Estimated by a model fitted to DFT

Crystal  Method  Remark  Result
P3121 IrGe4(10-11) on R-3m PdCoO2(0001)  estimated r2SCAN+rVV10  -  work of separation per unit area 4.02 J m⁻²
Bi(01-12)/ZnPtF6(12-32) junction  estimated r2SCAN+rVV10  this method failed a lab check: work of separation  work of separation per unit area 0.67 J m⁻²
ScPd3(110)/SnO2(100) junction  estimated r2SCAN+rVV10  this method failed a lab check: work of separation  work of separation per unit area 2.18 J m⁻²
RbNdO2(0001)/tetragonal HfO2(101) junction  estimated r2SCAN+rVV10  -  work of separation per unit area 0.51 J m⁻²
TaRu(101)/monoclinic Ga2O3(100) junction  estimated r2SCAN+rVV10  this method failed a lab check: work of separation  work of separation per unit area 2.01 J m⁻²
HfN(100)/BaSnO3(100) junction  estimated r2SCAN+rVV10  this method failed a lab check: work of separation  work of separation per unit area 2.92 J m⁻²
Fm-3m NbC(100) on I4/mmm Mn2Au(103)  estimated r2SCAN+rVV10  -  work of separation per unit area 2.46 J m⁻²
LiGa(110)/LuIr2(110) junction  estimated r2SCAN+rVV10  -  work of separation per unit area 3.19 J m⁻²
Mo2GaC(0001)/Cr3Si(111) junction  estimated r2SCAN+rVV10  -  work of separation per unit area 5.66 J m⁻²
Mo2N(100)/HoS(100) junction  estimated r2SCAN+rVV10  -  work of separation per unit area 1.96 J m⁻²
PtCoO2(0001)/CoAl(110) junction  estimated r2SCAN+rVV10  -  work of separation per unit area 5.78 J m⁻²
Zr5Te4(110)/Mn2Au(001) junction  estimated r2SCAN+rVV10  -  work of separation per unit area 1.67 J m⁻²
InSe(0001) [P63/mmc]/SrMg2N2(10-11) junction  estimated r2SCAN+rVV10  -  work of separation per unit area 0.42 J m⁻²
RhSi(100)/YPO4(110) junction  estimated r2SCAN+rVV10  this method failed a lab check: work of separation  work of separation per unit area 0.63 J m⁻²
Nb5Te4(110)/Co2Si(100) junction  estimated r2SCAN+rVV10  -  work of separation per unit area 2.68 J m⁻²
Fe(110) on CoSi(110) (FeSi structure)  estimated r2SCAN+rVV10  this method has passed no lab check, and failed one on pairs that react  interface separation energy 3.6 J m⁻²
HfSi2(021)/CsCl(110) junction  estimated r2SCAN+rVV10  this method failed a lab check: work of separation  work of separation per unit area 0.32 J m⁻²
W2C(101)/hexagonal NbN(10-12) junction  estimated r2SCAN+rVV10  -  work of separation per unit area 4.97 J m⁻²
BaSrTi2O6(100) [perovskite (110)]/NaCl(110) junction  estimated r2SCAN+rVV10  -  work of separation per unit area 0.64 J m⁻²
CuInS2(110)/Sr3V2O8(01-12) junction  estimated r2SCAN+rVV10  -  work of separation per unit area 1 J m⁻²
ZrB12(111)/Al4CO4(110) junction  estimated r2SCAN+rVV10  this method failed a lab check: work of separation  work of separation per unit area 1.52 J m⁻²
YPd3(100)/ZrSiS(001) junction  estimated r2SCAN+rVV10  -  work of separation per unit area 1.68 J m⁻²
CoGe2(110)/Ho(0001) junction  estimated r2SCAN+rVV10  -  work of separation per unit area 3.61 J m⁻²
MgAu(111)/Cu2HgSiSe4(010) junction  estimated r2SCAN+rVV10  this method failed a lab check: work of separation  work of separation per unit area 0.88 J m⁻²
Ca(111)–LaGaO3(100) interface  estimated r2SCAN+rVV10  this method failed a lab check: a work of adhesion's change between two substrates  interface separation energy 2.01 J m⁻²
NiTe2(0001)/Ag(100) junction  estimated r2SCAN+rVV10  -  work of separation per unit area 1.24 J m⁻²
Ir3Si(110)/Re(10-10) junction  estimated r2SCAN+rVV10  -  work of separation per unit area 5.8 J m⁻²
ScPd3(110)/Sn(100) junction  estimated r2SCAN+rVV10  -  work of separation per unit area 2.76 J m⁻²
MoP(10-10)/MnO2(100) junction  estimated r2SCAN+rVV10  this method failed a lab check: work of separation  work of separation per unit area 1.38 J m⁻²
ZrRu(100)/HfB12(100) junction  estimated r2SCAN+rVV10  -  work of separation per unit area 5.33 J m⁻²
YRh2(110)/SrRuO3(010) junction  estimated r2SCAN+rVV10  -  work of separation per unit area 3.21 J m⁻²
BaZrO3(100)/PtAs2(100) junction  estimated r2SCAN+rVV10  -  work of separation per unit area 0.96 J m⁻²